Estimates for ideal, clean interfaces

crystal  functional  remark  result
lorándite TlAsS<sub>2</sub>(001)/orthorhombic SrN<sub>6</sub>(001)  surrogate r2SCAN+rVV10  -  work of separation (WoS) 0.29 J/m^2
cubic CoAl(110)/orthorhombic V<sub>3</sub>B<sub>4</sub>(001)  surrogate r2SCAN+rVV10  -  work of separation (WoS) 4.3 J/m^2
bct Pa(110)/cubic SrMg(111)  surrogate r2SCAN+rVV10  -  work of separation (WoS) 1.91 J/m^2
hexagonal MoS<sub>2</sub>(0001)/rhombohedral Ba<sub>3</sub>Nb<sub>2</sub>O<sub>8</sub>(0001)  surrogate r2SCAN+rVV10  -  work of separation (WoS) 0.29 J/m^2
face-centered cubic Ag(111)/cubic LaB<sub>6</sub>(111)  surrogate r2SCAN+rVV10  -  work of separation (WoS) 1.6 J/m^2
bct Pa(101)/cubic HfC(100)  surrogate r2SCAN+rVV10  -  work of separation (WoS) 3.4 J/m^2
Pd(111) on Ti-ended Ti3SiC2(0001) (312 MAX structure)  surrogate r2SCAN+rVV10  this method has passed no lab check, and failed one on pairs that react  interfacial cleavage energy 5.64 J/m^2
rhombohedral NiS(11-20)/monoclinic Y<sub>2</sub>Si<sub>2</sub>O<sub>7</sub>(110)  surrogate r2SCAN+rVV10  this method failed a lab check: work of separation  work of separation (WoS) 0.7 J/m^2
cubic TiN(100)/rhombohedral Ba<sub>3</sub>As<sub>2</sub>O<sub>8</sub>(0001)  surrogate r2SCAN+rVV10  this method failed a lab check: work of separation  work of separation (WoS) 0.58 J/m^2
cubic SrTiO<sub>3</sub>(110)/monoclinic Ga<sub>2</sub>Se<sub>3</sub>(010)  surrogate r2SCAN+rVV10  -  work of separation (WoS) 1.02 J/m^2
Rh(001) in contact with Ti<sub>5</sub>Si<sub>3</sub>(10−10)  surrogate r2SCAN+rVV10  this method has passed no lab check, and failed one on pairs that react  interfacial cleavage energy 5.6 J/m^2
hexagonal NbSe<sub>2</sub>(0001)/tetragonal BaS<sub>3</sub>(100)  surrogate r2SCAN+rVV10  this method failed a lab check: work of separation  work of separation (WoS) 0.32 J/m^2
Ce(111) in contact with Mo<sub>5</sub>Si<sub>3</sub>(101)  surrogate r2SCAN+rVV10  this method has passed no lab check, and failed one on pairs that react  interfacial cleavage energy 3.41 J/m^2
I4/mmm SrGa4(101) on Fm-3m TiN(100)  surrogate r2SCAN+rVV10  -  work of separation (WoS) 1.13 J/m^2
Fd-3m MgCu2(110) on P63/m Nb3S4(10-10)  surrogate r2SCAN+rVV10  -  work of separation (WoS) 1.89 J/m^2
cubic V<sub>3</sub>Sn(100)/ferroelectric orthorhombic ZrO<sub>2</sub>(110)  surrogate r2SCAN+rVV10  this method failed a lab check: work of separation  work of separation (WoS) 2.76 J/m^2
F-43m GaSb(110) on Pbcn Rh2S3(010)  surrogate r2SCAN+rVV10  -  work of separation (WoS) 1.38 J/m^2
hexagonal TaSi<sub>2</sub>(10-10)/tetragonal Mn<sub>2</sub>Au(001)  surrogate r2SCAN+rVV10  -  work of separation (WoS) 3.49 J/m^2
hexagonal Ta<sub>5</sub>N<sub>6</sub>(0001)/antifluorite Na<sub>2</sub>Te(111)  surrogate r2SCAN+rVV10  this method failed a lab check: work of separation  work of separation (WoS) 1.75 J/m^2
hexagonal Nb<sub>3</sub>Se<sub>4</sub>(10-10)/monoclinic LaNbO<sub>4</sub>(110)  surrogate r2SCAN+rVV10  this method failed a lab check: work of separation  work of separation (WoS) 1.25 J/m^2
bcc Nb(111)/rhombohedral RbYS<sub>2</sub>(10-14)  surrogate r2SCAN+rVV10  this method failed a lab check: work of separation  work of separation (WoS) 1.31 J/m^2
Sc(0001) in contact with polar orthorhombic hafnia-structured HfO<sub>2</sub>(210)  surrogate r2SCAN+rVV10  this method failed a lab check: a work of adhesion's change between two substrates  interfacial cleavage energy 2.17 J/m^2
CrB-type NiB(111)/cubic Fe(110)  surrogate r2SCAN+rVV10  -  work of separation (WoS) 4.73 J/m^2
AuCu3-type TmIn<sub>3</sub>(110)/cubic Fe<sub>4</sub>N(110)  surrogate r2SCAN+rVV10  -  work of separation (WoS) 2.81 J/m^2
tetragonal TaAs(001)/cubic NiMnSb(110)  surrogate r2SCAN+rVV10  -  work of separation (WoS) 3.3 J/m^2
Sr(111) in contact with YOF(0001)  surrogate r2SCAN+rVV10  this method failed a lab check: a work of adhesion's change between two substrates  interfacial cleavage energy 0.53 J/m^2
bcc Li(110)/β-Ta<sub>2</sub>N(10-10)  surrogate r2SCAN+rVV10  -  work of separation (WoS) 2.47 J/m^2
marcasite-type NiSb<sub>2</sub>(110)/cubic ScS(100)  surrogate r2SCAN+rVV10  -  work of separation (WoS) 1.08 J/m^2
hexagonal TaB<sub>2</sub>(10-11)/cubic YbHg(110)  surrogate r2SCAN+rVV10  -  work of separation (WoS) 2.34 J/m^2
hexagonal Ru(10-10)/wurtz-stannite Cu<sub>2</sub>CdSiSe<sub>4</sub>(010)  surrogate r2SCAN+rVV10  this method failed a lab check: work of separation  work of separation (WoS) 1.98 J/m^2
cubic TaC(100)/orthorhombic Cu<sub>3</sub>Ge(001)  surrogate r2SCAN+rVV10  -  work of separation (WoS) 1.93 J/m^2
cubic BaSnO<sub>3</sub>(110)/orthorhombic BaTiO<sub>3</sub>(100)  surrogate r2SCAN+rVV10  -  work of separation (WoS) 1.51 J/m^2